Machine-learning estimates

Q: What does ML-r2SCAN, quasi-harmonic to first order give for orthorhombic Pr2SiO4Se (space group Pbcm, #57)?
A: The mean linear thermal expansion coefficient at 300 K from r2SCAN is 10.2 ppm/°C.

Q: What does ML-r2SCAN+rVV10 give for one sodium and one molybdenum atom with their lattice sites swapped in tetragonal Na2MoBr6 (space group P42/mnm, #136) (charge: 0)?
A: The formation energy of a pair of neighbouring anti-site defects is 1.61 eV.

Q: What does ML-HSE06+D3 give for SnF3 (space group Pmn21)?
A: The estimated energy band gap is 4.43 eV.

Task: estimate the ML-HSE06 hybrid DFT result for La2O3 (space group Ia-3).
Answer: ion-clamped dielectric constant 3.74

Task: estimate the ML-r2SCAN meta-GGA result for LaAu4Zn2 (space group I4/mmm).
Answer: plasma frequency ω_p 5.12 eV

Q: What does ML-r2SCAN+rVV10 with HSE06 band edges give for the Se self-interstitial (Se_i) in cubic ordered ZnS0.25Se0.75 (space group P-43m, #215) (remark: further charges may be stable)?
A: The E(+/0) - E_VBM is 0.46 eV.

Task: estimate the ML-r2SCAN+U and HSE06 result for triclinic FeNb2O7 (space group P1, #1).
Answer: static relative permittivity 32.7

Q: What does ML-B3LYP give for orthorhombic Sc5O6(PO3) (space group Cmc21, #36)?
A: The static relative permittivity is 14.9.